# Estimates from a network trained on simulations for possibly hypothetical materials (not first-principles results)

We ran an ML model of a dielectric-dependent hybrid + SOC on the β-Al0.5Ga1.5O3/β-AlIn0.5Ga0.5O3 heterojunction grown on β-Al0.75In0.5Ga0.75O3(−201) (remark: this method failed a lab check) and found that its valence band offset of β-Al0.5Ga1.5O3 with respect to β-AlIn0.5Ga0.5O3 is -0.10 eV.
When Au(001) on AlF3(11−20) (rhombohedral trifluoride structure) is calculated with ML-r2SCAN+rVV10 with HSE06 band edges, the electron injection barrier is 1.99 eV.
We ran ML-DFT-LDA on Ni2PtSi (Cmcm) and found that its G-modulus is 77 GPa.
We ran ML-r2SCAN+rVV10, quasi-harmonic to first order on Cr2Ge (P-62m) and found that its r2SCAN-calculated average linear thermal expansivity at T = 300 K is 15.3 10⁻⁶/K.
We ran ML-r2SCAN meta-GGA on Mn2Co3RhAl2 (P-4m2) and found that its estimated electronic band gap is 0.00 eV.
We ran ML-r2SCAN+rVV10 on CoAl(110) on GeO2(110) (rutile structure) (remark: this method failed a lab check) and found that its W_sep is 1.58 J/m^2.
We ran ML-r2SCAN meta-GGA on In on O-terminated diamond(001) and found that its interfacial energy per unit area (γ_int) is -2.35 J/m^2.
When Bi on Pt's site in PtF4 (Fdd2) (in the growth that favours it most) is calculated with ML-r2SCAN with HSE06 band edges (remark: further charges may be stable), the formation energy (EF = Eg/2) is 1.79 eV.
We ran ML-r2SCAN meta-GGA on Zr16B4WN16 (P-3) and found that its orientation-averaged linear expansion coefficient α(300 K) is 6.5 10⁻⁶/K.
We ran ML-r2SCAN with HSE06 band edges on Ag on Si's site in Ag2SiGeS4 (Pmn21) (in the growth that favours it most) (remark: further charges may be stable) and found that its formation energy (EF = Eg/2) is 1.39 eV.
We ran ML-r2SCAN+rVV10 on the AlN(11−20) (wurtzite structure)/Mo(110) interface (remark: this method failed a lab check) and found that its W_sep is 2.63 J/m^2.
We ran ML-HSE06 hybrid DFT on CaNi3HRhO6 (Cm) and found that its clamped-ion dielectric permittivity ε(∞) is 4.89.
We ran ML-r2SCAN meta-GGA on Sm2Mg4TaSiO11 (P21/c) and found that its ε∞ (r2SCAN) is 4.02.
When Sr2TiSiO6 (C2) is calculated with ML-r2SCAN and PBEsol, the low-frequency dielectric constant is 27.7.
We ran ML-r2SCAN meta-GGA on La2HgPdO6 (P21/c) (at 300 K) and found that its κL (isotopically pure) is 2.45 W/m·K.
When Ge36Sb21Se43 glass is calculated with ML-r2SCAN+rVV10 (remark: a learned potential made the glass), the Young modulus is 29.6 GPa.
We ran ML-r2SCAN+rVV10 on CoAu3(NO2)4(NO3)16(10-2) surface (P-1) and found that its ionization energy is 7.88 eV.
When H6O(AsO4)Br (F-43m) is calculated with ML-r2SCAN meta-GGA, the formation energy is -1.05 eV per atom.
When Ca vacancy hopping in Ca4PtO6 (R-3c) (ion charge: 2, path: the easiest) is calculated with ML-r2SCAN on a learned potential's paths, the activation energy for migration is 1.30 eV.
When SiSn2Au24S18 (C2/m) is calculated with ML-HSE06 hybrid DFT, the estimated electronic band gap is 1.62 eV.
When NbAlCo2SnO9 (P-42m) is calculated with ML-HSE06 hybrid DFT, the estimated electronic band gap is 2.95 eV.
We ran ML-r2SCAN+rVV10 on C2/m TaTe2(20-1) on P6422 TaSi2(10-11) (remark: this method failed a lab check) and found that its W_sep is 0.89 J/m^2.
When the AgSbO3/LaAl0.75Sc0.25O3 heterojunction grown on SrTiO3(001) is calculated with an ML model of a dielectric-dependent hybrid + SOC (remark: this method failed a lab check), the conduction band offset of LaAl0.75Sc0.25O3 with respect to AgSbO3 is 3.95 eV.
When AlSiOxNy glass (Al:Si = 66:34, O:N = 50:50) is calculated with ML-r2SCAN with HSE06's shift (remark: a learned potential made the glass; this method failed a lab check), the estimated Tauc band gap is 4.76 eV.
When Ca2Bi2O5 (P2/c) is calculated with ML-r2SCAN+rVV10, the conduction-band effective mass is 0.75 m₀.
When PaSc3Os4(001) surface (P4/mmm) is calculated with ML-RPBE, the O adsorption energy (RPBE) is -1.77 eV.
We ran ML-r2SCAN meta-GGA on amorphous Si94Mg6 oxynitride with 10% N (remark: a learned potential made the glass) and found that its formation energy per atom is -2.68 eV per atom.
When BaCr on amorphous HfO2 with 7 O/nm² between them is calculated with ML-r2SCAN meta-GGA (remark: a learned potential made the glass), the rigid work of separation is 2.68 J/m^2.
We ran ML-r2SCAN meta-GGA on TaRh2Pt3 (Fddd) (remark: without LO-TO splitting) and found that its ω_max(Γ) is 219 cm^-1.
When the (001) surface of Al25Cu16Rh28 (Pmmm) is calculated with ML-r2SCAN meta-GGA, the work function Φ is 4.75 eV.
When ZnMnIn4Se8 (C2) is calculated with ML-r2SCAN meta-GGA, the G-modulus is 17.2 GPa.
When a-ZrO2 covered by crystalline Ta3NbC4 is calculated with ML-r2SCAN meta-GGA (remark: a learned potential made the glass; this method failed a lab check), the effective metal work function is 3.91 eV.